# Learned estimates of DFT results for possibly hypothetical materials (not simulated directly)

| formula | method | remark | density ρ [g cm⁻³] |
|---|---|---|---|
| amorphous Al–Ti–O (21.4 at.% Al, 15.5 at.% Ti and 63.1 at.% O) | ML-r²SCAN+rVV10 | a learned potential made the glass | 3.5 |
| amorphous Ga–In–Sn–O (15.3 at.% Ga, 14.6 at.% In, 8.4 at.% Sn and 61.7 at.% O) | ML-r²SCAN+rVV10 | a learned potential made the glass | 6.3 |
| amorphous Al–B–Si–O (27.8 at.% Al, 7.5 at.% B, 3.9 at.% Si and 60.8 at.% O) | ML-r²SCAN+rVV10 | a learned potential made the glass | 2.9 |
| amorphous AsSeS (atomic ratio As:Se:S = 29:31:40) | ML-r²SCAN+rVV10 | a learned potential made the glass | 3.5 |